Task: estimate the ML-r²SCAN result for the (110) surface plane of Ca₃RuCu₂ (Cmcm, orthorhombic).
Answer: work function 2.54 eV

Task: estimate the ML-r²SCAN result for the (102) surface plane of RuRh₃Zn₂ (P4/mmm, tetragonal).
Answer: work function 4.72 eV

Q: What does ML-r²SCAN give for the (001) surface plane of W₅Re₂C₇ (I4/mmm, tetragonal)?
A: The work function is 4.40 eV.

Task: estimate the ML-r²SCAN result for the (301) surface plane of Zr₄Sr₅ (I4/mmm, tetragonal).
Answer: work function 2.84 eV

Q: What does ML-r²SCAN give for the (10-12) surface plane of Sr₂Ca₅Pd₃ (P-3m1, trigonal)?
A: The work function is 2.66 eV.

Task: estimate the ML-r2SCAN+rVV10 result for the (100) surface plane of Ni₇Pt₄Ge (Cm, monoclinic).
Answer: work function 5.04 eV

Task: estimate the ML-r²SCAN result for the (001) surface plane of RuIr₂Al₂Si₅ (I4/mmm, tetragonal).
Answer: work function 4.26 eV

Task: estimate the ML-r²SCAN result for the (331) surface plane of Mn₇GaGe₂Rh₁₄ (F-43m, cubic).
Answer: work function 4.45 eV